A fitted model's guesses for known or invented materials

When Pb3W on amorphous SiO2 is calculated with ML-DFT (r2SCAN) (remark: a learned potential made the glass), the unrelaxed work of separation is 0.07 J/m².
When a-HfSiO$_{4}$ with a crystalline TaN overlayer, with 7 O/nm² at the interface is calculated with ML-DFT (r2SCAN) (remark: a learned potential made the glass), the unrelaxed work of separation is 2.44 J/m².
When a-HfO$_{2}$ with a Ti$_{3}$Mg overlayer is calculated with ML-DFT (r2SCAN) (remark: a learned potential made the glass), the unrelaxed work of separation is 3.10 J/m².
When crystalline Ru3WC4 on amorphous HfO2 with 4.5 O/nm² between them is calculated with ML-DFT (r2SCAN) (remark: a learned potential made the glass), the unrelaxed work of separation is 2.78 J/m².
We ran ML-DFT (r2SCAN) on a-HfO$_{2}$ with a Bi$_{3}$Co overlayer (remark: a learned potential made the glass) and found that its unrelaxed work of separation is 0.18 J/m².
When a-Al$_{2}$O$_{3}$ with a crystalline Mo$_{3}$AlC$_{4}$ overlayer is calculated with ML-DFT (r2SCAN) (remark: a learned potential made the glass), the unrelaxed work of separation is 1.52 J/m².
When a-Al$_{2}$O$_{3}$ with a Re$_{3}$Ta overlayer is calculated with ML-DFT (r2SCAN) (remark: a learned potential made the glass), the unrelaxed work of separation is 2.71 J/m².
We ran ML-DFT (r2SCAN) on a-Al$_{2}$O$_{3}$ with a Ga$_{3}$Sr overlayer (remark: a learned potential made the glass) and found that its unrelaxed work of separation is 1.50 J/m².
We ran ML-DFT (r2SCAN) on a-Al$_{2}$O$_{3}$ with an IrLa overlayer (remark: a learned potential made the glass) and found that its unrelaxed work of separation is 2.25 J/m².
When Mo3Ir on amorphous HfSiO4 is calculated with ML-DFT (r2SCAN) (remark: a learned potential made the glass), the unrelaxed work of separation is 1.77 J/m².
When CuTa on amorphous HfO2 is calculated with ML-DFT (r2SCAN) (remark: a learned potential made the glass), the unrelaxed work of separation is 1.99 J/m².
We ran ML-DFT (r2SCAN) on a-HfSiO$_{4}$ with a crystalline PtRe overlayer (remark: a learned potential made the glass) and found that its unrelaxed work of separation is 1.18 J/m².
We ran ML-DFT (r2SCAN) on a-Al$_{2}$O$_{3}$ with a Co$_{3}$Bi overlayer (remark: a learned potential made the glass) and found that its unrelaxed work of separation is 0.15 J/m².
When a-ZrO$_{2}$ with a FePt overlayer, with 7 O/nm² at the interface is calculated with ML-DFT (r2SCAN) (remark: a learned potential made the glass), the unrelaxed work of separation is 2.75 J/m².
When a-SiO$_{2}$ with a largely disordered AlIr overlayer is calculated with ML-DFT (r2SCAN) (remark: a learned potential made the glass), the unrelaxed work of separation is 1.59 J/m².
When a-ZrO$_{2}$ with an Ag$_{3}$Ca overlayer is calculated with ML-DFT (r2SCAN) (remark: a learned potential made the glass), the unrelaxed work of separation is 1.98 J/m².
When WMn on amorphous ZrO2 is calculated with ML-DFT (r2SCAN) (remark: a learned potential made the glass), the unrelaxed work of separation is 3.14 J/m².
We ran ML-DFT (r2SCAN) on a-SiO$_{2}$ with a largely disordered Ta$_{3}$Ga overlayer (remark: a learned potential made the glass) and found that its unrelaxed work of separation is 2.26 J/m².
When a-HfO$_{2}$ with a largely disordered PtZr overlayer is calculated with ML-DFT (r2SCAN) (remark: a learned potential made the glass), the unrelaxed work of separation is 3.83 J/m².
When a-SiO$_{2}$ with a Pt$_{3}$Cd overlayer is calculated with ML-DFT (r2SCAN) (remark: a learned potential made the glass), the unrelaxed work of separation is 0.43 J/m².
When a-ZrO$_{2}$ with a GaV overlayer is calculated with ML-DFT (r2SCAN) (remark: a learned potential made the glass), the unrelaxed work of separation is 1.13 J/m².
We ran ML-DFT (r2SCAN) on a-HfO$_{2}$ with a CuSc overlayer, with 4.5 O/nm² at the interface (remark: a learned potential made the glass) and found that its unrelaxed work of separation is 3.95 J/m².
When a-SiO$_{2}$ with a Ta$_{3}$Tc overlayer is calculated with ML-DFT (r2SCAN) (remark: a learned potential made the glass), the unrelaxed work of separation is 2.35 J/m².
When crystalline Ta3NbC4 on amorphous HfO2 with 4.5 O/nm² between them is calculated with ML-DFT (r2SCAN) (remark: a learned potential made the glass), the unrelaxed work of separation is 3.31 J/m².